Surrogate-model predictions

At the surrogate r2SCAN+rVV10 level, P-31c Ti3O (0001) grown on Pm-3m PdCu3 (100) shows a work of separation of 4.82 J/m².
According to surrogate r2SCAN+rVV10, the Pb-terminated tetragonal perovskite-structured PbTiO3 (100)–Ce (111) interface (remark: this method failed a lab check: a work of adhesion's change between two substrates) has a work of separation of 1.41 J/m².